# Machine-learning estimates for materials that may not exist (not calculations)

Within ML-r²SCAN+rVV10, Bi (0001)/Ta2B (101) (remark: this method failed a lab check) is found to have an ideal work of separation (W_sep) of 2.1 J m-2. AgMg (110)/LaAlO3 (11−20) was studied in ML-r²SCAN+rVV10 (remark: this method failed a lab check), where its ideal work of separation (W_sep) equals 1.1 J m-2. Ru (0001)/Ta3N5 (011) was studied in ML-r²SCAN+rVV10 (remark: this method failed a lab check), where its ideal work of separation (W_sep) equals 2.2 J m-2. In (101)/Sc2Si2O7 (111) was studied in ML-r²SCAN+rVV10 (remark: this method failed a lab check), where its ideal work of separation (W_sep) equals 0.4 J m-2. Ni(111) on TiC(110) (rock salt structure) was studied in ML-r²SCAN+rVV10 (remark: this method failed a lab check), where its ideal work of separation (W_sep) equals 4.8 J m-2. Cu3Au (111)/BaO-terminated BaZrO3 (001) was studied in ML-r²SCAN+rVV10 (remark: this method failed a lab check), where its ideal work of separation (W_sep) equals 0.8 J m-2. K (110)/NbN (110) was studied in ML-r²SCAN+rVV10 (remark: this method failed a lab check), where its ideal work of separation (W_sep) equals 1.1 J m-2. Ir (111)/B-terminated Ta2B (001) was studied in ML-r²SCAN+rVV10 (remark: this method failed a lab check), where its ideal work of separation (W_sep) equals 5.4 J m-2. Ni (001)/B-terminated AlB2 (0001) was studied in ML-r²SCAN+rVV10 (remark: this method failed a lab check), where its ideal work of separation (W_sep) equals 4.7 J m-2. Within ML-r²SCAN+rVV10, Sc (0001)/Hf-terminated SrHfO3 (101) (remark: this method failed a lab check) is found to have an ideal work of separation (W_sep) of 2.0 J m-2. Within ML-r²SCAN+rVV10, Tl (0001)/YF3 (010) (remark: this method failed a lab check) is found to have an ideal work of separation (W_sep) of 0.3 J m-2. Au (001)/Sc2O3 (110) was studied in ML-r²SCAN+rVV10 (remark: this method failed a lab check), where its ideal work of separation (W_sep) equals 0.9 J m-2. Within ML-r²SCAN+rVV10, Zn (0001)/NbC (001) (remark: this method failed a lab check) is found to have an ideal work of separation (W_sep) of 1.3 J m-2. Sc(0001) on MoSi2(101) (molybdenum disilicide structure) was studied in ML-r²SCAN+rVV10 (remark: this method failed a lab check), where its ideal work of separation (W_sep) equals 4.0 J m-2. Within ML-r²SCAN+rVV10, Bi(0001) on Pt2Si(112) (ThH2 structure) (remark: this method failed a lab check) is found to have an ideal work of separation (W_sep) of 1.2 J m-2. Within ML-r²SCAN+rVV10, Ti(0001) on Al-ended Ta2AlC(0001) (211 MAX structure) (remark: this method failed a lab check) is found to have an ideal work of separation (W_sep) of 4.2 J m-2.